trigonal Zn2Ga3SnTe2Se in P31m
functional: ML-r2SCAN+rVV10
cohesive energy E_c including the spin-orbit interaction: 2.8 eV per atom

trigonal Sr2Au in P-3m1
functional: ML-r2SCAN+rVV10
cohesive energy E_c including the spin-orbit interaction: 3.1 eV per atom

Ni2TeS in Pmc21
functional: ML-r2SCAN+rVV10
cohesive energy E_c including the spin-orbit interaction: 3.9 eV per atom

monoclinic Ba2Cu6MgAl in C2/m
functional: ML-r2SCAN meta-GGA
cohesive energy E_c including the spin-orbit interaction: 3.3 eV per atom

rhombohedral In8NiPdPt8 in R-3m
functional: ML-r2SCAN meta-GGA
cohesive energy E_c including the spin-orbit interaction: 4.2 eV per atom

cubic CaSnF6 in Fm-3m
functional: ML-r2SCAN meta-GGA
cohesive energy E_c including the spin-orbit interaction: 4.6 eV per atom

tetragonal Zr3Co8In in P-4m2
functional: ML-r2SCAN meta-GGA
cohesive energy E_c including the spin-orbit interaction: 4.9 eV per atom

rhombohedral Zr4C2S in R-3m
functional: ML-r2SCAN+rVV10
cohesive energy E_c including the spin-orbit interaction: 7.1 eV per atom